# Approximate values from a learned model (not first-principles results)

Crystal & Functional & Remark & Result \\
\hline
P42/mnm ZnF2(100) on P-3m1 Ba3MgNb2O9(01-11) & ML-r2SCAN+rVV10 with HSE06 band edges & - & VBO (ZnF$_{2}$ relative to Ba$_{3}$MgNb$_{2}$O$_{9}$) -1.8 eV \\
Fm-3m Li$_{2}$O(111)/I-42d CuInSe$_{2}$(101) interface, coincidence cell 2 & ML-r2SCAN+rVV10 with HSE06 band edges & - & VBO (Li$_{2}$O relative to CuInSe$_{2}$) -0.9 eV \\
hexagonal CdSe(10-10)/cubic Tl₂PtCl₆(111) stack & ML-r2SCAN+rVV10 with HSE06 band edges & - & VBO (CdSe relative to Tl$_{2}$PtCl$_{6}$) 1.4 eV \\
Pm-3m SrTiO$_{3}$(100)/R-3m CuGaO$_{2}$(01-12) interface & ML-r2SCAN+rVV10 with HSE06 band edges & - & VBO (SrTiO$_{3}$ relative to CuGaO$_{2}$) -1.9 eV \\
P2/c InTaO$_{4}$(11-1)/Cmcm Sr$_{3}$Sn$_{2}$O$_{7}$(100) interface & ML-r2SCAN+rVV10 with HSE06 band edges & - & VBO (InTaO$_{4}$ relative to Sr$_{3}$Sn$_{2}$O$_{7}$) -0.4 eV \\
P-4m2 CdZnTe2(001) [zincblende (100)] on P-43m Cu3VS4(100) & ML-r2SCAN+rVV10 with HSE06 band edges & - & VBO (CdZnTe$_{2}$ relative to Cu$_{3}$VS$_{4}$) 1.0 eV \\
Fm-3m CaSe(100)/P-42m AgIn$_{5}$Se$_{8}$(001) interface & ML-r2SCAN+rVV10 with HSE06 band edges & - & VBO (CaSe relative to AgIn$_{5}$Se$_{8}$) 0.6 eV \\
P-3m1 Ge2Sb2Te5(0001) on C2/c GdNbO4(22-1) & ML-r2SCAN+rVV10 with HSE06 band edges & 4f levels left out & VBO (Ge$_{2}$Sb$_{2}$Te$_{5}$ relative to GdNbO$_{4}$) 3.2 eV \\
Pnma Na$_{2}$S$_{5}$(011)/F-43m ErNiSb(110) interface & ML-r2SCAN+rVV10 with HSE06 band edges & 4f levels left out & VBO (Na$_{2}$S$_{5}$ relative to ErNiSb) -1.4 eV \\
Fm-3m KH(110) on Pm-3m BaSnO3(110) & ML-r2SCAN+rVV10 with HSE06 band edges & - & VBO (KH relative to BaSnO$_{3}$) 1.2 eV \\
P-3m1 MgBr$_{2}$(0001)/R-3m Sr$_{2}$NI(11-20) interface, coincidence cell 2 & ML-r2SCAN+rVV10 with HSE06 band edges & - & VBO (MgBr$_{2}$ relative to Sr$_{2}$NI) -4.2 eV \\
Pm-3m ScF$_{3}$(100)/P2$_{1}$/m HfSe$_{3}$(001) interface & ML-r2SCAN+rVV10 with HSE06 band edges & - & VBO (ScF$_{3}$ relative to HfSe$_{3}$) -6.0 eV \\
P-3m1 CaMg$_{2}$Sb$_{2}$(0001)/R-3c Al$_{2}$O$_{3}$(11-23) interface & ML-r2SCAN+rVV10 with HSE06 band edges & - & VBO (CaMg$_{2}$Sb$_{2}$ relative to Al$_{2}$O$_{3}$) 4.6 eV \\
P-3m1 MgBr$_{2}$(0001)/I4/mmm Ca$_{4}$Sb$_{2}$O(001) interface & ML-r2SCAN+rVV10 with HSE06 band edges & - & VBO (MgBr$_{2}$ relative to Ca$_{4}$Sb$_{2}$O) -4.3 eV \\
Pm-3m BaZrO$_{3}$(110)/I-42d CuGaSe$_{2}$(101) interface, coincidence cell 2 & ML-r2SCAN+rVV10 with HSE06 band edges & - & VBO (BaZrO$_{3}$ relative to CuGaSe$_{2}$) -2.6 eV \\
I-42d CuInS$_{2}$(110)/C2/m AlNbO$_{4}$(110) interface & ML-r2SCAN+rVV10 with HSE06 band edges & - & VBO (CuInS$_{2}$ relative to AlNbO$_{4}$) 2.9 eV \\
P-3m1 Mg$_{3}$Sb$_{2}$(10-11)/P6$_{3}$/mmc MnTe(10-10) interface & ML-r2SCAN+rVV10 with HSE06 band edges & - & VBO (Mg$_{3}$Sb$_{2}$ relative to MnTe) 0.7 eV \\
Fm-3m BaTe(100)/Pm-3m RbCaF$_{3}$(100) interface & ML-r2SCAN+rVV10 with HSE06 band edges & - & VBO (BaTe relative to RbCaF$_{3}$) 5.3 eV \\
I4$_{1}$/a HfGeO$_{4}$(112)/F-43m GaAs(100) interface, coincidence cell 2 & ML-r2SCAN+rVV10 with HSE06 band edges & - & VBO (HfGeO$_{4}$ relative to GaAs) -3.6 eV \\
F-43m GaP(110) on R-3c LaAlO3(01-12) & ML-r2SCAN+rVV10 with HSE06 band edges & - & VBO (GaP relative to LaAlO$_{3}$) 2.3 eV \\
I4/mmm K2HgO2(001) on I-42d AgAlTe2(110) & ML-r2SCAN+rVV10 with HSE06 band edges & - & VBO (K$_{2}$HgO$_{2}$ relative to AgAlTe$_{2}$) 0.9 eV \\
Pnma CaZrO3(100) on Fm-3m LiCl(100) & ML-r2SCAN+rVV10 with HSE06 band edges & - & VBO (CaZrO$_{3}$ relative to LiCl) 0.5 eV \\
Cmcm Ta3N5(001) on P21/m HfS3(001) & ML-r2SCAN+rVV10 with HSE06 band edges & - & VBO (Ta$_{3}$N$_{5}$ relative to HfS$_{3}$) 1.4 eV \\
I4/mmm Ba$_{4}$As$_{2}$O(001)/P-3m1 BaMg$_{2}$P$_{2}$(10-11) interface & ML-r2SCAN+rVV10 with HSE06 band edges & - & VBO (Ba$_{4}$As$_{2}$O relative to BaMg$_{2}$P$_{2}$) 0.4 eV \\